Surrogate-model predictions

Calculations on a Pb(110) [Fm-3m]/BaZrN2(001) [P4/nmm] junction with surrogate r2SCAN+rVV10 (remark: this method failed a lab check: work of separation) yield an ideal work of separation (W_sep) of 0.69 J m⁻².

Calculations on a GaP(100) [F-43m]/SrCN2(01-12) [R-3m] junction with surrogate r2SCAN+rVV10 yield an ideal work of separation (W_sep) of 0.85 J m⁻².

Calculations on a Cu6Sn5(001) [C2/c]/NiAl(111) [Pm-3m] junction with surrogate r2SCAN+rVV10 yield an ideal work of separation (W_sep) of 2.97 J m⁻².

With surrogate r2SCAN+rVV10, we obtain for a TiB(101) [Pnma]/Co2FeAl(110) [Fm-3m] junction an ideal work of separation (W_sep) of 4.04 J m⁻².